crystal & functional & remark & VBO (first layer relative to the second layer) [eV] \\
\hline
Al0.75Ga0.25As0.0625Sb0.9375/In0.1875Al0.8125P0.875Sb0.125 heterojunction on InAs(001) & ML-HSE06 + SOC & this method failed a lab check & 0.4 \\